# ML estimates for possibly hypothetical materials (not calculations)

[ML-r²SCAN] NiAuB in Pmmn, (201) surface: WF = 5.22 eV